These calculated values have been blurred a little, so none is exact.

As for Cl as an interstitial at the interface of In0.25Ga0.75N on GaN(0001) (2.85×10¹⁴ per cm²), the segregation energy (from the interior of In0.25Ga0.75N) with approximate HSE06 comes out at -0.2 eV.
The table lists the approximate r²SCAN binding energy (positive if they attract) (Ge_Y(-1) + v_O(0) → Ge_Y–v_O(-1)) for the V_O–Ge_Y center in cubic yttrium(III) oxide (Ia-3, No. 206) as 1.36 eV.
For the Cu(Bi) alloy at 600 K, approximate r²SCAN gives the free energy of segregation to grain boundaries as -1.4 eV.
The approximate r²SCAN number for the binding energy (positive if they attract) (N_O(-1) + N_O(-1) → N_O–N_O(-2)) of the N_O–N_O center in magnesia is -0.13 eV.
As for Pm-3n Nb3Pt(110) on Pnma YCrO3(100) (remark: this method failed a lab check: a barrier's change between two metals on one substrate), the electron barrier with approximate r2SCAN+rVV10 with HSE06 band edges comes out at about 2.85 eV.
Method: approximate HSE06; property: migration barrier (in all three dimensions); structure: arsenic hopping between interstitial positions in zinc(II) selenide (1- charge state) (remark: In r2SCAN, at the highest saddle, a mostly filled level lies 0.18 eV above the host's conduction edge, so with that method's gap the defect may not hold this charge there); value: 0.88 eV.
Next is a bilayer with MoxW1−xSe2 (x = 0.5) on top of WTe2, where approximate r2SCAN+rVV10 with HSE06 band edges puts the electron barrier from the lower sheet into the upper at about 0.14 eV.
For the electron barrier from the lower sheet into the upper of a bilayer with MgBr2 on top of PtSeS, approximate r2SCAN+rVV10 with HSE06 band edges yields about 2.64 eV.
The predicted segregation energy (from the interior of Si0.75Ge0.25) for Bi substituting for Ge or Si at the Si0.75Ge0.25/Si(001) heterointerface (1.69×10¹⁴ per cm²) (remark: the alloy is an ordered stand-in), using approximate r²SCAN, is 0.01 eV.
With approximate r2SCAN (VASP, relaxed), the shift of the electron barrier for the Se_Si defect coordinated to 1 Co and 3 Si at site 1 in plane 1 of Si/a-Co0.50Si0.50 junction sample 2 is about -0.52 eV.
The electron barrier for Al/α-Ga2O3(0001) (remark: this method failed its lab check), according to approximate r2SCAN with HSE06 band edges, is -0.15 eV.
For the O_C–As_Si center in 4H-carborundum, we find the approximate HSE06 binding energy (positive if they attract) (between neutral defects) to be about 2.17 eV.
The approximate HSE06 result for the binding energy (positive if they attract) (between neutral defects) of the V_O–Al_Si center in zircon-type hafnium orthosilicate is about 2.74 eV.
In this work, the shift of the electron barrier for the boron impurity occupying silicon site 4 in plane 4, surrounded by 4 Si, at an amorphous Ti0.50Si0.50 contact on silicon (sample 14) at the approximate r2SCAN (VASP, relaxed) level is 0.53 eV.
According to approximate HSE06+SOC, the hole barrier from the first layer into the second for In0.5Al0.5As0.375P0.625/GaAs on AlAs0.5625P0.4375(001) equals about -0.5 eV.
